A fitted model's guesses (not first-principles results)

- CaLi2Te8W4Y (space group Cmc21, orthorhombic): ML-r2SCAN meta-GGA effective mass of holes 1.71 m0